Estimates, from a fitted model

Columns: ML-estimated elastic constant C44 [GPa]; ML-estimated volume per atom [Å³]; ML-estimated formation enthalpy [eV per atom]
SrHF3 is 22.0 13.19 -3.2
Ge0.8Fe0.2 is 53 16.25 -0.03
Cd5Mg2Te3Se4 is 13.4 29.7 -0.8
Cu0.81Au0.19 is 70 12.80 -0.05
MnSi2 is 117 12.21 -0.28
Cl4ErLi is 11.5 24.1 -2.4
NiCu2 is 84 11.40 -0.01
Al0.8Co6.07Ge0.25Nb0.88 is 104 11.89 -0.22